Surrogate-model predictions

## rhombohedral LaAlO3 (space group R-3c), Si diffusing interstitially, net charge 0
ML-predicted r2SCAN meta-GGA results
migration barrier: 1.43 eV

## InP, vacancy-assisted diffusion of substitutional Cl on P sites, singly positive
ML-predicted HSE06 hybrid DFT results
migration barrier: 2.28 eV

## bixbyite In2O3 (space group Ia-3), vacancy-assisted diffusion of substitutional Ga on In sites, triply negative
ML-estimated r2SCAN meta-GGA results
migration barrier: 2.09 eV

## garnet Y3Al5O12 (space group Ia-3d), Pd diffusing interstitially, doubly positive
surrogate r2SCAN meta-GGA results
migration barrier: 0.96 eV

## orthorhombic YF3 (space group Pnma), As diffusing interstitially, net charge +5
ML-estimated HSE06 hybrid DFT results
migration barrier: 2.22 eV

## monoclinic HfO2 (space group P2_1/c), Se diffusing interstitially, doubly positive
estimated r2SCAN meta-GGA results
migration barrier: 2.6 eV

## zinc-blende BN (space group F-43m), Pd diffusing interstitially, singly positive
ML-r2SCAN meta-GGA results
migration barrier: 1.16 eV

## GaAs, Ta diffusing interstitially, net charge +4
estimated r2SCAN meta-GGA results
migration barrier: 1.96 eV

## ZnTe, W diffusing interstitially, net charge +4
ML-r2SCAN meta-GGA results
migration barrier: 1.48 eV

## zinc-blende BAs (space group F-43m), Br diffusing interstitially, singly positive
ML-HSE06 hybrid DFT results
migration barrier: 1.78 eV

## TiN, vacancy-assisted diffusion of substitutional Zr on N sites
ML-r2SCAN meta-GGA results
migration barrier: 3.7 eV

## ordered zinc-blende Si0.5Ge0.5 (space group F-43m), Ni diffusing interstitially, net charge 0
surrogate r2SCAN meta-GGA results
migration barrier: 0.48 eV